ML estimates

With ML-GGA-PBEsol, we obtain for Tb2Ti2O7 (Fd-3m) (remark: 4f levels left out) a predicted least direct gap of 2.80 eV.
Calculations on SrNiPaSe₃ (Cmcm) with ML-r²SCAN yield a predicted least direct gap of 0.32 eV.
Calculations on K₂PbAs₂O₆ (P3̄) with ML-HSE yield a predicted least direct gap of 4.32 eV.
Calculations on Ca₁₅MoSe₃S₁₄ (C2) with ML-r²SCAN yield a predicted least direct gap of 0.70 eV.